Neural-network predictions (not first-principles results).

Task: estimate the ML-r²SCAN+rVV10 with HSE06 band edges result for cubic LaPd3(110) on B1 MgO(100) (remark: this method failed a lab check).
Answer: Ec − EF at the interface 3.21 eV

Q: What does ML-r²SCAN+rVV10 with HSE06 band edges give for hcp Er(10-11) on cubic antiperovskite Ca3PN(100), fit 3 (remark: this method failed a lab check; 4f levels left out)?
A: The Ec − EF at the interface is 0.71 eV.